## NbO on InAlP2(110)
ML-r²SCAN results
interfacial energy per unit area (γ$_{int}$): -0.56 J m⁻²

## Hf$_{2}$Au/F-terminated diamond (001) Schottky junction
ML-r²SCAN results
interfacial energy per unit area (γ$_{int}$): -2.32 J m⁻²

## ZrRu/Si (001) Schottky junction, with Au segregated at the interface
ML-r²SCAN results
interfacial energy per unit area (γ$_{int}$): 0.57 J m⁻²

## Ba/GaAs (001) Schottky junction
ML-r²SCAN results
interfacial energy per unit area (γ$_{int}$): -2.39 J m⁻²